Estimates for ideal, clean interfaces

ML-estimated r2SCAN+rVV10 run on ScPdSb (110) on top of KPrTe₂ (101̄4) finished: work of separation = 0.83 J/m²
ML-estimated r2SCAN+rVV10 run on Fm-3m Al(110) on Fm-3m Ag(111) finished: work of separation = 1.81 J/m²
ML-estimated r2SCAN+rVV10 run on Fm-3m ThN(100) on Ama2 Sr2GeSe4(100) (remark: this method failed a lab check: work of separation) finished: work of separation = 1.36 J/m²
ML-estimated r2SCAN+rVV10 run on InTe (100) on top of LaS (100) finished: work of separation = 1.21 J/m²
ML-estimated r2SCAN+rVV10 run on I4/mmm Ba2SnO4(001) on Pnma LaInO3(001) finished: work of separation = 0.8 J/m²
ML-estimated r2SCAN+rVV10 run on LaGa₂ (101̄1) on top of As₂Se₃ (010) (remark: this method failed a lab check: work of separation) finished: work of separation = 1.03 J/m²
ML-estimated r2SCAN+rVV10 run on V₈N (100) on top of TaGe₂ (0001) finished: work of separation = 4.59 J/m²
ML-estimated r2SCAN+rVV10 run on NbTe₂ (201̄) on top of Ir (111) finished: work of separation = 1.67 J/m²
ML-estimated r2SCAN+rVV10 run on Zn (0001) on a GeO₂ (101) (rutile type) substrate (remark: this method failed a lab check: a work of adhesion's change between two substrates) finished: work of separation = 1.03 J/m²
ML-estimated r2SCAN+rVV10 run on FePt (001) on top of HfSiS (001) finished: work of separation = 2.12 J/m²
ML-estimated r2SCAN+rVV10 run on Th (111) on top of TaSb₂ (101̄) finished: work of separation = 2.09 J/m²
ML-estimated r2SCAN+rVV10 run on Pd (110) on top of tetragonal BaTiO₃ (100) (remark: this method failed a lab check: work of separation) finished: work of separation = 1.76 J/m²
ML-estimated r2SCAN+rVV10 run on Pnnm PtGe2(110) on Fd-3m LuRh2(110) finished: work of separation = 3.37 J/m²
ML-estimated r2SCAN+rVV10 run on Nb₅Te₄ (110) on top of Ti₅Si₃ (101̄0) finished: work of separation = 2.43 J/m²
ML-estimated r2SCAN+rVV10 run on NiSb₂ (101) on top of HfB₂ (101̄1) finished: work of separation = 2.15 J/m²
ML-estimated r2SCAN+rVV10 run on Li (110) on an α-MoB-type WB (112) substrate (remark: this method has passed no lab check, and failed one on pairs that react) finished: work of separation = 2.4 J/m²
ML-estimated r2SCAN+rVV10 run on Dy (0001) on top of Sb₂Te (0001) finished: work of separation = 1.92 J/m²
ML-estimated r2SCAN+rVV10 run on P-421c Pd4Se(001) on R32 Ni3Se2(10-11) finished: work of separation = 2.03 J/m²
ML-estimated r2SCAN+rVV10 run on P4/nmm InBi(001) on P63/mmc VP(10-10) finished: work of separation = 0.88 J/m²
ML-estimated r2SCAN+rVV10 run on V₆Si₅ (010) on top of MoP₂ (021) finished: work of separation = 3.67 J/m²
ML-estimated r2SCAN+rVV10 run on Pm-3m Sc3InN(111) on P63/mmc Mo2GaC(0001) finished: work of separation = 4.69 J/m²
ML-estimated r2SCAN+rVV10 run on Te₂SO₇ (010) on top of Ba₂PCl (101̄4) finished: work of separation = 0.5 J/m²
ML-estimated r2SCAN+rVV10 run on Pnnm PtGe2(110) on Pnma ThSe2(101) (remark: this method failed a lab check: work of separation) finished: work of separation = 0.58 J/m²
ML-estimated r2SCAN+rVV10 run on C2/m Ni3Sn4(100) on Im-3m Nb(100) finished: work of separation = 3.85 J/m²
ML-estimated r2SCAN+rVV10 run on IrF₃ (011̄2) on top of c-BN (110) finished: work of separation = 1.09 J/m²
ML-estimated r2SCAN+rVV10 run on Ti₂N (210) on top of Sr₃As₄ (010) (remark: this method failed a lab check: work of separation) finished: work of separation = 2.29 J/m²
ML-estimated r2SCAN+rVV10 run on Cd(0001) on LaB6(111) (calcium hexaboride structure) (remark: this method has passed no lab check, and failed one on pairs that react) finished: work of separation = 0.94 J/m²
ML-estimated r2SCAN+rVV10 run on Li₂S (111) on top of RaF₂ (111) finished: work of separation = 0.56 J/m²
ML-estimated r2SCAN+rVV10 run on NbSi₂ (101̄0) on top of Ta (110) finished: work of separation = 5.26 J/m²
ML-estimated r2SCAN+rVV10 run on Pa-3 PdSb2(100) on Fm-3m TiC(100) finished: work of separation = 1.01 J/m²
ML-estimated r2SCAN+rVV10 run on PrPt₂ (100) on top of NaMgF₃ (010) (remark: this method failed a lab check: work of separation) finished: work of separation = 0.95 J/m²
ML-estimated r2SCAN+rVV10 run on Pnma SrRuO3(010) on P4/nmm InBi(001) finished: work of separation = 0.82 J/m²